Values estimated by a neural network for materials that may not exist (not first-principles results):

## tin platinum telluride SnPtTe [P6̄m2, No. 187]
ML-r2SCAN+rVV10 results
largest intraband plasma frequency: 4.00 eV